Machine-learning estimates, not calculations

3C-SiC, vacancy-assisted Cl on Si sites (with V_Si) [+1]; estimated r2SCAN; migration barrier: 5.23 eV
orthorhombic YF3, Sb_int, q = -1; ML-predicted r2SCAN; migration barrier: 0.68 eV
rutile SnO2, Mn_i in charge state +4; estimated HSE06; diffusion barrier: 0.93 eV
ZrO2 in P42/nmc, vacancy-mediated Mg_Zr (V_Zr partner) in the -6 charge state, tetragonal; ML-r2SCAN; hopping barrier for long-range diffusion: 2.44 eV
TaN in P-6m2, Mo hopping via vacancies, WC-type, on N's site, paired with a vacancy of N; ML-r2SCAN; migration barrier: 4.81 eV
GaAs in F-43m, +1 state of Hf(i), zinc-blende; ML-predicted HSE06; migration energy: 2.02 eV
Au in Fm-3m, vacancy-mediated Te diffusion, fcc, on Au's site, paired with a vacancy of Au; ML-predicted r2SCAN; migration barrier: 0.56 eV
AlAs, -1 state of Nb_Al–V_Al pair, zinc-blende; estimated HSE06; migration energy: 2.06 eV
fcc Ag, substitutional Pd on the Ag sublattice diffusing with a Ag vacancy; ML-estimated r2SCAN; energy barrier for diffusion (excluding formation): 0.74 eV
rutile TiO2, Mn interstitial in charge state +3; ML-estimated r2SCAN; kinetic barrier to long-range diffusion: 1.1 eV
SnO in P4/nmm, migration of interstitial S, tetragonal, charge +2; surrogate r2SCAN; energy barrier for diffusion (excluding formation): 1.06 eV
LiTaO3, +3 state of Mn interstitial, rhombohedral; ML-predicted r2SCAN; energy barrier for diffusion (excluding formation): 2 eV
WS2 in P63/mmc, Mo_int [+4], bulk 2H; estimated HSE06; diffusion barrier: 1.46 eV
TiSi2, Ag(Si) diffusing via V(Si), C54; surrogate r2SCAN; migration barrier: 1.3 eV
hafnon, HfSiO4, S_i [0]; surrogate r2SCAN; long-range migration barrier: 0.59 eV
α-Al2O3, interstitial Cd atoms, q = +2; ML-r2SCAN; migration barrier: 2.24 eV
SrTiO3 in I4/mcm, +3 state of Lu in interstitial configuration, tetragonal; ML-estimated HSE06; kinetic barrier to long-range diffusion: 2.04 eV
rhombohedral YOF, S_int(+2); ML-estimated HSE06; migration barrier: 1.52 eV
MgO in Fm-3m, Fe on Mg moving with a neighbouring V_Mg in the 0 charge state, rock-salt; ML-HSE06; migration barrier: 2.6 eV
CdTe, +2 state of interstitial Sn atoms, zinc-blende; estimated r2SCAN; migration enthalpy: 0.89 eV
Ge, Hf in interstitial configuration [0], diamond-cubic; ML-estimated HSE06; migration enthalpy: 1.77 eV
zinc-blende BAs, B-site Zr with an adjacent B vacancy [+1]; estimated r2SCAN; activation energy for migration: 4.07 eV
BeO, mobile interstitial N in charge state +1, wurtzite; surrogate r2SCAN; migration barrier: 2.26 eV
C in Fd-3m, interstitial Zr diffusion, diamond-cubic, charge +4; ML-predicted HSE06; migration energy: 2.56 eV
Sc2O3 in Ia-3, migration of interstitial Hf, bixbyite, charge +4; ML-r2SCAN; migration barrier: 2.38 eV
hexagonal La2O3, P_O + V_O complex carrying total charge +3; estimated r2SCAN; kinetic barrier to long-range diffusion: 1.41 eV
In2O3, Cl interstitial with charge +3, bixbyite; ML-predicted r2SCAN; energy barrier for diffusion (excluding formation): 1.65 eV
GaN, Zr atom at an interstitial site carrying total charge +4, wurtzite; estimated r2SCAN; rate-limiting migration barrier: 1.74 eV
monoclinic HfO2, Pd in interstitial configuration [+2]; ML-predicted HSE06; migration barrier: 3.67 eV
ZnS, Sb_Zn-V_Zn pair in charge state +1, zinc-blende; surrogate r2SCAN; migration barrier: 1.83 eV
fluorite CaF2, Si interstitial [+4]; surrogate r2SCAN; activation energy for migration: 2.37 eV
Ir in Fm-3m, vacancy-mediated Ga_Ir (V_Ir partner), fcc; ML-r2SCAN; energy barrier for diffusion (excluding formation): 2.37 eV